Compound  Symmetry  System  Method  Remark  Result
P63mc MoN(10-10) on Pm-3m TbZn(111)  -  -  ML-r2SCAN+rVV10  this method failed a lab check  W_sep 3.3 J m⁻²
C12H24Cl4CuN6O8Se2  P-1  -  ML-hybrid DFT (HSE06)  -  estimated VBM–CBM gap 3.4 eV
KNa4Ga3Ag6Te10  Immm  -  ML-r2SCAN+rVV10  without LO-TO splitting  highest-frequency Γ mode without LO–TO splitting 233 1/cm
Re(0001) on top of NaF(001)  -  -  ML-r2SCAN+rVV10 with HSE06 band edges  -  electron injection barrier 4.2 eV
Zn0.8125Mg0.1875Se0.4375Te0.5625/InxAl1−xAs (x = 0.25) grown on Hg0.6875Zn0.3125Se(001)  -  -  ML-HSE06+SOC  this method failed a lab check  VBM of Zn0.8125Mg0.1875Se0.4375Te0.5625 relative to In0.25Al0.75As -0.2 eV
RuAl(110) on Ga2O3(01−12) (corundum structure)  -  -  ML-r2SCAN+rVV10 with HSE06 band edges  -  electron injection barrier 1.1 eV
B2H18N18  P-1  -  ML-r2SCAN+rVV10  -  m_h* 12 m0
Cs2PtH6  Fm-3m  -  ML-DFT (r2SCAN)  -  static k value 5.4
CsCr2OsO6  Cmcm  -  ML-r2SCAN+U  -  bulk elastic modulus 53 GPa
In0.3125Ga0.6875As0.6875P0.3125/InxAl1−xAs (x = 0.125) grown on InAs(001)  -  -  ML-HSE06+SOC  this method failed a lab check  VBM of In0.3125Ga0.6875As0.6875P0.3125 relative to In0.125Al0.875As 0.3 eV
MnInF3  Ama2  -  ML-hybrid DFT (HSE06)  -  ε_∞ 3.4
CuZnO2  P42/mnm  (201) facet  ML-DFT (r2SCAN)  -  E_surf 1.1 J m⁻²
CsMoCl6  C2/c  -  ML-r2SCAN+U+rVV10  -  estimated VBM–CBM gap 0.9 eV
NbRh2B4  Immm  -  ML-DFT (r2SCAN)  -  formation energy from the elements -0.5 eV/atom
C2/c Pd5B2(100) on Fm-3m CdO(100), fit 2  -  -  ML-r2SCAN+rVV10  this method failed a lab check  W_sep 1.8 J m⁻²
MgGe2O5  P-1  Ru_Mg, in the growth that favours it most  ML-r2SCAN with HSE06 band edges  further charges may be stable  defect formation energy at mid-gap 0.5 eV